A fitted model's guesses for real and hypothetical materials:

Crystal	Space group	Theory	Optical dielectric constant
La5AgTe8	I-4	ML-r2SCAN meta-GGA	10.9